Predictions of a model fitted to DFT for possibly hypothetical materials (not calculations)

| Formula | Space group | Functional | Mean electron effective mass [m_e] |
|---|---|---|---|
| RbMgNaSe2 | P-1, triclinic | ML-r²SCAN+rVV10 | 0.270 |
| PbHfCl6 | C2/m, monoclinic | ML-r²SCAN+rVV10 | 1.67 |
| MnCaVO4 | Imma, orthorhombic | ML-r²SCAN+U | 3.9 |
| Cs2LiYbCl6 | Fm-3m, cubic | ML-r²SCAN+rVV10 | 17.5 |
| Sb4S5Cl2 | Pnma, orthorhombic | ML-r²SCAN+rVV10 | 0.61 |
| K3Li6UTi4O15 | R-3m, rhombohedral | ML-r²SCAN+U | 4.3 |
| monoclinic bismuth titanate | - | ML-r²SCAN+U | 1.68 |
| C14H8O2B2Cl2 | P-1, triclinic | ML-r²SCAN+rVV10 | 4.4 |
| RbAgInF6 | C2, monoclinic | ML-r²SCAN+rVV10 | 22.4 |
| MgNb2In6O12 | P4332, cubic | ML-r²SCAN | 0.62 |
| Sc2Mn2V3Cr3O16 | Pbcn, orthorhombic | ML-r²SCAN | 9.8 |
| ordered Cs1.5Na0.5MnCl4 | P43212, tetragonal | ML-r²SCAN+U+rVV10 | 0.86 |
| C10H10BrF6Nb2P | P21/c, monoclinic | ML-r²SCAN+rVV10 | 15.1 |
| KNa4GeAs3 | Pnma, orthorhombic | ML-r²SCAN+rVV10 | 0.66 |
| Li2CeAs2 | P-3m1, trigonal | ML-r²SCAN | 25.5 |
| LaReO4(CO3) | Iba2, orthorhombic | ML-r²SCAN+rVV10 | 5.3 |
| CsGaP2Se6S | C2, monoclinic | ML-r²SCAN+rVV10 | 0.87 |
| Ca2PdF6 | P21, monoclinic | ML-r²SCAN | 34 |
| Na2GeIr2S6 | C2/m, monoclinic | ML-r²SCAN, without spin-orbit coupling, over all directions | 1.26 |
| ZnGaAsTe | Pmn21, orthorhombic | ML-r²SCAN | 0.081 |
| CrSnAsO6 | Imm2, orthorhombic | ML-r²SCAN+U | 0.38 |
| LiZnBr3 | P21/m | ML-r²SCAN+rVV10 | 0.39 |
| K3Zn5Br3F10 | Cmcm, orthorhombic | ML-r²SCAN+rVV10 | 0.44 |
| C24F34Cl4Ru2O4Ge | P-1 | ML-r²SCAN+rVV10 | 16.8 |
| Y2ScSbO7 | Imma | ML-r²SCAN | 0.57 |
| ZnFeCoO4 | Imma | ML-r²SCAN+U | 2.31 |
| ZrZnGaSbCl12 | C2, monoclinic | ML-r²SCAN+rVV10 | 5.4 |
| SnGeSi2 | I212121 | ML-r²SCAN | 0.267 |
| Zn3Ni30SbH3O34F6 | Cc | ML-r²SCAN+rVV10, without spin-orbit coupling, over all directions | 0.64 |
| NaSbP2S6 | P21, monoclinic | ML-r²SCAN+rVV10 | 2.18 |
| Pb(CO3)2 | Pa-3 | ML-r²SCAN | 0.90 |
| Rb4Ce3Y4Cu3Te6S8 | P63/mmc, hexagonal | ML-r²SCAN+rVV10 | 1.11 |